Rough figures, taken from calculations and perturbed at random

approximate HSE06 run on silicon, complex of substitutional arsenic on the silicon sublattice and interstitial silicon finished: association energy for As_Si(+1) + Si_i(0) → As_Si–Si_i(+1) = 0.18 eV
approximate HSE06 run on monoclinic HfO2, Zr on Hf's site next to interstitial Li (remark: some electrons of Zr_Hf–Li_i(0) may be the host's own) finished: defect-pair binding energy for Zr_Hf(0) + Li_i(0) → Zr_Hf–Li_i(0) = 0.58 eV